Machine-learning estimates for known or invented materials.

* (101) In2Te4AsP surface (space group C2): ML-r2SCAN meta-GGA (r2SCAN) adsorption energy for *O 0.6 eV
* Hf6Co5Rh (space group Immm): ML-r2SCAN predicted VBM–CBM gap 0.0 eV
* NbGe6 (niobium germanide) (space group P21): ML-r2SCAN predicted VBM–CBM gap 0.0 eV
* HfZnMoO6 (hafnium zinc molybdenum oxide) (space group R3): ML-r2SCAN+U hole eff. mass 2.6 m_e
* Cu2MgSnTe4 (copper magnesium tin telluride) (space group C222): ML-r2SCAN+rVV10 predicted VBM–CBM gap 0.2 eV
* In-Al compound In4Al5 (space group I4/mmm), (114) surface: ML-r2SCAN E_vac − E_F 4.0 eV
* La-Pd-Zn compound LaPd3Zn (space group P21/m), (001) surface: ML-r2SCAN E_vac − E_F 3.8 eV
* Li5AgIn4Ga2Te12 (space group I-4), (100) surface: ML-r2SCAN surface formation energy 0.4 J/m²
* Ba2HoSbO6 (space group Fm-3m): ML-r2SCAN conduction-band effective mass 0.4 m_e
* Si–Ti–O glass (17 at.% Si, 16.3 at.% Ti and 66.7 at.% O): ML-r2SCAN+rVV10 (remark: a learned potential made the glass) mass density 2.9 g/cm³
* KGd4H3Br8 (space group Pm): ML-r2SCAN predicted VBM–CBM gap 0.4 eV
* K3LaCl6 (potassium lanthanum chloride) (space group P21/c): ML-r2SCAN+rVV10 hole eff. mass 13 m_e
* Mg4La2AsSbO12 (space group C2/m), neutral oxygen-site vacancy, O-rich: ML-r2SCAN defect formation energy 4.0 eV
* CsGdMgS3 (cesium gadolinium magnesium sulfide) (space group Cmcm), (001) surface: ML-r2SCAN valence band maximum below the vacuum level 4.8 eV
* Pb2Ge3O8 (space group C2/m), oxygen vacancy hopping, ion charge: -2, path: the easiest: ML-HSE06 on a learned potential's paths migration barrier E_m 0.8 eV
* WB (112) with a SrIn2P2 (10-10) overlayer: ML-r2SCAN+rVV10 (remark: this method failed a lab check) W_sep 1.3 J/m²
* Fe-Ni-In compound FeNi12In3 (space group P4/mmm): ML-r2SCAN ħω_p 3.9 eV
* Mg16Co15SnGe16 (magnesium cobalt tin germanide) (space group I-42m): ML-r2SCAN bulk modulus B 87 GPa
* La4W2GaB10 (lanthanum tungsten gallium boride) (space group P-6m2), (0001) surface: ML-r2SCAN surface formation energy 1.3 J/m²
* amorphous Sn49Al26Te17Ga8 oxide: ML-r2SCAN+rVV10 (remark: a learned potential made the glass) Young's modulus 118 GPa
* Fe2Zn2C (iron zinc carbide) (space group P-3m1), (0001) surface: ML-RPBE RPBE ΔE_ads(*H) -0.1 eV
* TaGaTeSe glass (atomic ratio Ta:Ga:Te:Se = 28:12:4:56): ML-r2SCAN+rVV10 (remark: a learned potential made the glass) Young's modulus 46 GPa
* LaZn (100)/Zn2SnO4 (001) [spinel (100)] Schottky contact: ML-r2SCAN+rVV10 with HSE06 band edges (remark: this method failed a lab check) electron Schottky barrier -0.3 eV
* Cu4Sn3Ge (copper tin germanide) (space group P-6m2): ML-r2SCAN rigidity modulus 36 GPa